These calculated values have been blurred a little, so none is exact

With approximate HSE06, we obtain for H_int, q = +1 in rhombohedral LiTaO3 an energy barrier for diffusion (excluding formation) (along [1 -1 -1]) of 0.3 eV. Calculations on a complex of substitutional C on the As site and Te substituting for As at nearest-neighbour separation in zinc-blende AlAs with approximate HSE06 yield an equilibrium binding energy at the valence band's top of 0.44 eV. Calculations on Cu_int in charge state +1 in ZrO2 (P21/c) (monoclinic) with approximate r2SCAN yield a migration barrier (within the (1 0 0) plane) of 1.86 eV. Calculations on the nearest-neighbour pair of W substituting for Hf and a single Sn atom replacing Hf in monoclinic HfO2 with approximate HSE06 yield a binding energy (positive if they attract) (between neutral defects) of -0.04 eV. With approximate HSE06, we obtain for an Al_Si substitution paired with a missing O atom in zircon (ZrSiO4) an energy gain upon Al_Si(0) + v_O(+2) → Al_Si–v_O(+2) of 1.01 eV. Calculations on a single O vacancy paired with the V_O defect at nearest-neighbour distance in alpha-Al2O3 (R-3c) with approximate HSE06 yield a reaction energy gain for v_O(0) + v_O(0) → v_O–v_O(0) of -0.15 eV. With approximate HSE06, we obtain for a C atom occupying a N site next to the N vacancy in cubic BN (remark: C_N–v_N can rearrange into a lower defect) a transition level above valence band (0/-1) of 5.36 eV. Calculations on vacancy-mediated Te diffusion in SiC (P63mc) (4H, on Si's site, paired with a vacancy of Si, charge -2) with approximate r2SCAN yield a migration barrier (within the (0 0 1) plane) of 4.41 eV. Calculations on Al on Ga's site next to Zn on Ga's site in wurtzite GaN (P63mc) with approximate HSE06 yield a binding energy (positive if they attract) (between neutral defects) of 0.04 eV. Calculations on migration of interstitial nickel in Cu2O (Pn-3m) (cuprite, charge +1, unpaired electrons: 1) with approximate HSE06 yield an energy barrier for diffusion (excluding formation) (in all three dimensions) of 0.55 eV. Calculations on a complex of B occupying one Si site and the Si_i defect at nearest-neighbour separation in diamond cubic Si (Fd-3m) with approximate HSE06 yield a binding energy (positive if they attract) (between neutral defects) of 1.58 eV. Calculations on Ga at a site normally held by Ge as a nearest neighbour of a single Al atom replacing Ge in rutile GeO2 with approximate HSE06 yield a binding energy of the pair in charge state 0 of 0.23 eV.